Estimates for ideal, clean interfaces

| compound | functional | remark | work per unit area to separate the interface into two free surfaces [J m-2] |
|---|---|---|---|
| monoclinic CuAl (10-1) grown on tetragonal Hf5Te4 (110) | estimated r2SCAN+rVV10 | - | 1.4 |
| 3C-Ag (100) grown on orthorhombic MgB4 (100) | estimated r2SCAN+rVV10 | this method failed a lab check: work of separation | 1.3 |
| cubic Laves phase LuIr2 (110) grown on tetragonal NbP (103) | estimated r2SCAN+rVV10 | - | 3.8 |
| monoclinic Te2O5 (100) grown on orthorhombic GeSe (100) | estimated r2SCAN+rVV10 | - | 1.3 |